Approximate values: calculated results with some random noise added.

Applied to Hf on Al's site in α-Al2O3 (R-3c), approximate DFT-HSE06 gives the transition level ε(0/-1) measured from the VBM as 7.14 eV.
The approximate DFT-HSE06 prediction for the pairing energy (energy cost of separating the pair) for neutral defects of a potassium–nitrogen defect pair (K_Sn–N_O) in alpha-tin(II) oxide is about -1.01 eV.
According to approximate DFT-HSE06, the segregation energy from bulk GaN for the AlN/GaN(0001) heterostructure with an interfacial N atom replaced by Te (2.85·10¹⁴ at./cm²) equals about 0.0 eV.
Based on approximate DFT-HSE06, the transition level ε(+6/+5) measured from the VBM for a nitrogen–niobium defect pair (N_O–Nb_Zr) in baddeleyite (zirconium oxide) (remark: N_O–Nb_Zr(+6) may not be converged; N_O–Nb_Zr(+5) may not be converged) is estimated at about 1.0 eV.
The approximate DFT-r2SCAN data give the segregation energy from bulk Si0.5Ge0.5 for F as an interstitial at the interface of Si0.5Ge0.5 on Si(001) (1.69×10¹⁴ per cm²) (remark: the alloy is an ordered stand-in) as 0.10 eV.
Here the transition level ε(+1/0) measured from the VBM for interstitial F next to interstitial H in wurtzite GaN (P63mc) (remark: F_i–H_i can rearrange into a lower defect) is given by approximate DFT-r2SCAN as about -0.3 eV.
In the approximate DFT-r2SCAN description of migration of the Zn_Nb–V_Nb pair in Nb (columbium), the impurity-vacancy binding energy (positive for attraction) is 0.3 eV.
[approximate DFT-r2SCAN] The upper bound on the 3D migration barrier for interstitial silicon diffusion in polar orthorhombic hafnium dioxide (q = 0) is 2.36 eV.
In approximate DFT-HSE06, the metastable transition level ε(+2/+1) measured down from the CBM associated with C on O's site next to Ti on Ga's site in beta-Ga2O3 (C2/m) is about 2.32 eV.
Within approximate r2SCAN with HSE06 band edges, the hole Schottky barrier for a film of Rh2Si on α-Ga2O3(11-20) (remark: this method failed its lab check) comes to about 3.87 eV.
The value we adopt for the approximate DFT-HSE06 segregation energy from bulk GaAs of substitutional B on the Ga or In site at the In0.5Ga0.5P/GaAs(001) heterointerface (1.56·10¹⁴ at./cm²) is about -0.03 eV.
For a system consisting of substitutional Bi on the As or P site at the In0.5Ga0.5P/GaAs(001) heterointerface (1.56·10¹⁴ at./cm²), the approximate DFT-r2SCAN change in the band discontinuities ΔE_v and ΔE_c (In0.5Ga0.5P minus GaAs) is -0.02 eV.
At the approximate DFT-HSE06 level, the pairing energy (energy cost of separating the pair) for (Ga_As–Te_As)^{×} from Ga_As′ + Te_As^{•} for a gallium–tellurium defect pair (Ga_As–Te_As) in GaAs (gallium monoarsenide) is about 0.19 eV.
[approximate DFT-HSE06] The metastable transition level ε(+6/+5) measured down from the CBM for N on O's site next to Sr on La's site in hexagonal La2O3 (P-3m1) (remark: N_O–Sr_La(+6) may not be converged) is about 5.18 eV.
